Neural-network predictions for possibly hypothetical materials (not simulated directly)

[ML-r2SCAN+rVV10] GdNd₃S₆ (space group Pa3̄, cubic): cohesive energy = 5.9 eV/atom
[ML-r2SCAN+rVV10] Pd₃Sb₈ (space group R3̄, rhombohedral): elastic constant (C13) = 63 GPa
[ML-r2SCAN] Y₂WSnC (space group P4/mmm, tetragonal): rms Fermi velocity = 5.2 ×10⁵ m/s
[ML-r2SCAN+rVV10] Ca₂CdN₂ (space group Cmc2₁, orthorhombic): mean phonon frequency = 268 cm-1